Predictions of a model fitted to DFT for possibly hypothetical materials

Calculations on a dilute As dopant in Al with ML-r2SCAN yield an enthalpy of solution from the pure element of 0.78 eV.
Calculations on lithium(110) bonded to yttrium oxyfluoride (0001) (rhombohedral oxyfluoride structure) with ML-r2SCAN+rVV10 with HSE06 band edges yield an n-type Schottky barrier height of 1.20 eV.
Calculations on GaZrF7 (space group P21/c) with ML-r2SCAN yield a bulk elastic modulus of 77 GPa.
Calculations on amorphous Si57B22Zn10Y11 oxide with ML-r2SCAN+rVV10 (remark: a learned potential made the glass) yield a Young's modulus of elasticity of 60 GPa.
Calculations on Pt(111) on SnO2(101) (rutile structure) with ML-r2SCAN+rVV10 with HSE06 band edges yield an n-type Schottky barrier height of 0.47 eV.
Calculations on niobium-site molybdenum in Cu3NbTe4 (space group P-43m, No. 215) with ML-HSE06 (remark: further charges may be stable) yield a transition level ε(0/-) measured from the VBM of 1.32 eV.
With ML-r2SCAN+rVV10, we obtain for amorphous Si68Co32 oxide (remark: a learned potential made the glass) a ΔE_f of -2.68 eV per atom.
Calculations on the junction between Ba0.5Pb0.5Hf0.5Ti0.5O3 and Pb0.5Ba0.5HfO3, coherently strained to (001)-oriented Ba0.5Pb0.5Hf0.5Ti0.5O3 with an ML model of a dielectric-dependent hybrid + spin-orbit coupling (remark: this method failed a lab check) yield a VBO (first layer − the second layer) of 0.02 eV.
With ML-r2SCAN, we obtain for a (201) slab of ThNb8Ge6Mo (space group C222, No. 21) a work function Φ of 3.95 eV.
With ML-r2SCAN, we obtain for PbYBi3Po3O13 (space group P63, No. 173) (temperature: 300) a κ_L (avg., isotopically pure, 300 K, r2SCAN-BTE) of 0.94 W/(m K).
Calculations on a lanthanum-on-cobalt antisite defect in LaCoO3 (space group Pnma, No. 62) with ML-r2SCAN with HSE06 band edges (remark: further charges may be stable) yield a transition level ε(+/0) measured from the VBM of 0.70 eV.
With ML-r2SCAN+rVV10, we obtain for PaNbBr6O2 (space group P21/m, No. 11) a predicted electronic band gap of 1.78 eV.
Calculations on Y(0001) on In2O3(110) (bixbyite structure) with ML-r2SCAN+rVV10 with HSE06 band edges yield an n-type Schottky barrier height of -0.57 eV.
With ML-r2SCAN+rVV10, we obtain for BaZrN2(001) (P4/nmm)/gallium arsenide (110) (F-43m), coincidence cell 2 (remark: this method failed a lab check) a work of separation of 0.43 J/m2.
With ML-r2SCAN+rVV10, we obtain for amorphous Al0.47Y0.3Zr0.15Hf0.08O1.615 (remark: a learned potential made the glass) a ΔE_f of -3.55 eV per atom.
Calculations on a (301) slab of Cu5Pd4 (space group I4/mmm, No. 139) with ML-r2SCAN yield a surface energy per unit area of 1.52 J/m2.